Machine-learning estimates, not calculations

- ferroelectric orthorhombic hafnium dioxide, B–Mg defect pair (B_Hf–Mg_Hf): ML-estimated HSE06 (remark: shallow levels aren't counted) (-/0) CTL above the VBM 1.29 eV